# Values estimated by a neural network for real and hypothetical materials (not simulated directly)

trigonal Si31C33 (P-31m); ML-r2SCAN; hole mass 0.82 m_e
rhombohedral BiOF (R-3); ML-r2SCAN; hole mass 4.4 m_e
monoclinic ScInCrF6 (C2); ML-r2SCAN+U; hole mass 28.5 m_e
triclinic In2SnS5 (P1); ML-r2SCAN+rVV10; hole mass 1.74 m_e
orthorhombic K2AuSb (Cmcm); ML-r2SCAN; hole mass 1.81 m_e
hexagonal NaFrSc2S4 (P-6m2); ML-r2SCAN; hole mass 1.02 m_e
tetragonal ordered Cs0.25Rb0.75Au (P4_2/mbc); ML-r2SCAN; hole mass 0.245 m_e
SrMg2F6 (C2/m); ML-r2SCAN+U; hole mass 9.2 m_e